ML estimates for real and hypothetical materials (not calculations)

Calculations on MgGaCo2F10 in P3m1 with ML-r²SCAN with spin–orbit coupling yield a hole-band spin splitting of 0.01 meV.
With ML-r²SCAN with spin–orbit coupling, we obtain for NbCuCO5 in P21/c a hole-band spin splitting of 0.00 meV.
Calculations on LiF in I41/amd with ML-r²SCAN with spin–orbit coupling yield a hole-band spin splitting of 0.00 meV.
Calculations on PbSr2BaF8 in R-3m with ML-r²SCAN with spin–orbit coupling yield a hole-band spin splitting of 0.00 meV.
With ML-r²SCAN with spin–orbit coupling, we obtain for SnAsF6 in P-31c a hole-band spin splitting of 0.00 meV.
With ML-r²SCAN with spin–orbit coupling, we obtain for BiCdLi2H in P21/m a hole-band spin splitting of 0.00 meV.
Calculations on Al2Ga2SrO7 in R32 with ML-r²SCAN with spin–orbit coupling yield a hole-band spin splitting of 0.09 meV.
Calculations on ZnBeCs4PO5F3 in P2 with ML-r²SCAN with spin–orbit coupling yield a hole-band spin splitting of 0.33 meV.
With ML-r²SCAN with spin–orbit coupling, we obtain for Ba6SeS5 in C2/m a hole-band spin splitting of 0.00 meV.
With ML-r²SCAN with spin–orbit coupling, we obtain for Sr2P2SiO9 in P21 a hole-band spin splitting of 0.04 meV.
With ML-r²SCAN with spin–orbit coupling, we obtain for CdGa2O4 (cadmium gallate) in Imma a hole-band spin splitting of 0.00 meV.
With ML-r²SCAN with spin–orbit coupling, we obtain for YScNa2Se4 in I-4 a hole-band spin splitting of 0.01 meV.
With ML-r²SCAN with spin–orbit coupling, we obtain for NaLiNb2O6 in Pna21 a hole-band spin splitting of 0.00 meV.
Calculations on In2CuRbS4 in I-4 with ML-r²SCAN with spin–orbit coupling yield a hole-band spin splitting of 0.15 meV.
With ML-r²SCAN with spin–orbit coupling, we obtain for Sn2Ba17B9O27F11 in Pnma a hole-band spin splitting of 0.00 meV.
Calculations on InScGeI6 in P312 with ML-r²SCAN with spin–orbit coupling yield a hole-band spin splitting of 43.71 meV.
With ML-r²SCAN with spin–orbit coupling, we obtain for BiOCl in P4/nmm a hole-band spin splitting of 0.00 meV.
With ML-r²SCAN with spin–orbit coupling, we obtain for Sn4MgTe5 in P-1 a hole-band spin splitting of 0.00 meV.
With ML-r²SCAN with spin–orbit coupling, we obtain for I4H2Br2N2 in P21/c a hole-band spin splitting of 0.00 meV.
With ML-r²SCAN with spin–orbit coupling, we obtain for C22H10Cl2F4 in P-1 a hole-band spin splitting of 0.00 meV.
Calculations on Li2GeBSe4 in I-4 with ML-r²SCAN with spin–orbit coupling yield a hole-band spin splitting of 22.07 meV.
Calculations on Ba2B2O2S3 in C2/m with ML-r²SCAN with spin–orbit coupling yield a hole-band spin splitting of 0.00 meV.
Calculations on IBr in P21/c with ML-r²SCAN with spin–orbit coupling yield a hole-band spin splitting of 0.00 meV.
With ML-r²SCAN with spin–orbit coupling, we obtain for C12H20OSe4 in P-1 a hole-band spin splitting of 0.00 meV.